Estimated by a model fitted to DFT

compound & method & remark & work of separation [J/m²] \\
\hline
Pm-3m RuAl(110) on P2/c InNbO4(110) & ML-r2SCAN+rVV10 & this method failed a lab check: work of separation & 1.9 \\
hexagonal Pm(0001) deposited on hexagonal Cd(10$\bar{1}$1) & ML-r2SCAN+rVV10 & - & 2.15 \\
cubic LuPd (100)/cubic Rb₂PtCl₆ (100) interface & ML-r2SCAN+rVV10 & this method failed a lab check: work of separation & 1.93 \\
Fd-3m YPt2(111) on P-3m1 SrMg2Bi2(0001) & ML-r2SCAN+rVV10 & this method failed a lab check: work of separation & 1.78 \\
cubic Au(100) deposited on tetragonal Ga$_{2}$AsP(001) [zincblende (100)] & ML-r2SCAN+rVV10 & this method failed a lab check: work of separation & 1.51 \\
orthorhombic Zr$_{2}$Se(010) deposited on hexagonal Er(10$\bar{1}$1) & ML-r2SCAN+rVV10 & - & 2.68 \\
TaN(10$\bar{1}$0) [P$\bar{6}$m2] deposited on monoclinic Al$_{2}$O$_{3}$(100) & ML-r2SCAN+rVV10 & this method failed a lab check: work of separation & 2.02 \\
P63/mmc NbSe2(0001) on I41/amd YVO4(110) & ML-r2SCAN+rVV10 & this method failed a lab check: work of separation & 0.36 \\
cubic AgI(110) deposited on cubic LaAlO$_{3}$(110) & ML-r2SCAN+rVV10 & - & 0.48 \\
hexagonal ZrB$_{2}$(11$\bar{2}$0) deposited on cubic Al(111) & ML-r2SCAN+rVV10 & - & 3.24 \\
tetragonal MnPt(110) deposited on cubic CoGa(110) & ML-r2SCAN+rVV10 & - & 3.65 \\
P4/nmm LaOCl(001) on R-3m CuCrO2(1-102) & ML-r2SCAN+rVV10 & - & 0.56 \\
tetragonal Nb$_{5}$Te$_{4}$(100) deposited on orthorhombic Ag$_{3}$AsS$_{4}$(010) & ML-r2SCAN+rVV10 & this method failed a lab check: work of separation & 0.46 \\
hexagonal NdGa$_{2}$(0001) deposited on TiSi$_{2}$(111) [Fddd] & ML-r2SCAN+rVV10 & - & 2.61 \\
cubic HfRu(110) deposited on tetragonal Sn(100) & ML-r2SCAN+rVV10 & - & 2.59 \\
cubic Rh(111) deposited on rhombohedral KNdS$_{2}$(10$\bar{1}$1) & ML-r2SCAN+rVV10 & this method failed a lab check: work of separation & 1.39 \\
trigonal Ta$_{2}$N(0001) deposited on cubic CdF$_{2}$(111) & ML-r2SCAN+rVV10 & this method failed a lab check: work of separation & 2.43 \\
P4/mmm NbRu(101) on P6/mmm AlB2(10-11) & ML-r2SCAN+rVV10 & - & 3.99 \\
I-4 Ni3P(110) on P-31c Ti6O(0001) & ML-r2SCAN+rVV10 & - & 4.38 \\
cubic Nb(110) deposited on tetragonal PtS(100) & ML-r2SCAN+rVV10 & this method failed a lab check: work of separation & 3.23 \\
hexagonal TaSi$_{2}$(0001) deposited on orthorhombic Pd$_{3}$B(010) & ML-r2SCAN+rVV10 & - & 3.74 \\
tetragonal TiAl(101) deposited on rhombohedral RbHoSe$_{2}$(10$\bar{1}$4) & ML-r2SCAN+rVV10 & this method failed a lab check: work of separation & 1.02 \\
cubic Rb$_{3}$AuO(110) deposited on cubic Ge(110) & ML-r2SCAN+rVV10 & - & 0.63 \\
C2/m NbAs2(20-1) on Fm-3m Co2MnSi(111) & ML-r2SCAN+rVV10 & - & 3.14 \\